Surrogate-model predictions

TaO<sub>2</sub> (100) with a HfIr<sub>3</sub> (100) overlayer by ML-estimated r2SCAN+rVV10 -> work of separation 2.92 J/m²
LiAlGe (110) with a TiSi (110) overlayer by ML-estimated r2SCAN+rVV10 (remark: this method failed a lab check: work of separation) -> work of separation 1.64 J/m²
PdCu<sub>3</sub> (100) with a HfB<sub>12</sub> (100) overlayer by ML-estimated r2SCAN+rVV10 -> work of separation 3.96 J/m²
AgGaS<sub>2</sub> (103) with a ScGe (111) overlayer by ML-estimated r2SCAN+rVV10 (remark: this method failed a lab check: work of separation) -> work of separation 1.53 J/m²
SrNiF<sub>6</sub> (11-20) with a MgF<sub>2</sub> (100) overlayer by ML-estimated r2SCAN+rVV10 -> work of separation 0.43 J/m²
Gd<sub>3</sub>BiO<sub>3</sub> (100) with a Pd<sub>3</sub>Sn (110) overlayer by ML-estimated r2SCAN+rVV10 (remark: this method failed a lab check: work of separation) -> work of separation 2.23 J/m²
KO (111) with an AlN (11-20) overlayer by ML-estimated r2SCAN+rVV10 -> work of separation 0.38 J/m²
Ag (111) with a HfB<sub>2</sub> (10-11) overlayer by ML-estimated r2SCAN+rVV10 -> work of separation 2.27 J/m²
B<sub>13</sub>C<sub>2</sub> (01-12) with a CoGe<sub>2</sub> (201) overlayer by ML-estimated r2SCAN+rVV10 -> work of separation 3.16 J/m²
Hf<sub>3</sub>Al<sub>3</sub>C<sub>5</sub> (0001) with a Re (10-10) overlayer by ML-estimated r2SCAN+rVV10 -> work of separation 4.17 J/m²
SrSn (001) with a Rh (111) overlayer by ML-estimated r2SCAN+rVV10 -> work of separation 2.41 J/m²
Fe<sub>2</sub>B (211) with a TmIn<sub>3</sub> (111) overlayer by ML-estimated r2SCAN+rVV10 -> work of separation 2.59 J/m²
Cu<sub>2</sub>ZnSnSe<sub>4</sub> (100) with a BaMoO<sub>4</sub> (001) overlayer by ML-estimated r2SCAN+rVV10 -> work of separation 0.29 J/m²
NdOBr (001) with a SrHg (100) overlayer by ML-estimated r2SCAN+rVV10 (remark: this method failed a lab check: work of separation) -> work of separation 0.66 J/m²
Mo (100) with a FeAl<sub>3</sub>Si<sub>2</sub> (001) overlayer by ML-estimated r2SCAN+rVV10 -> work of separation 4.73 J/m²
Ta<sub>3</sub>AlC<sub>2</sub> (0001) with a LaMg<sub>2</sub> (100) overlayer by ML-estimated r2SCAN+rVV10 -> work of separation 2.76 J/m²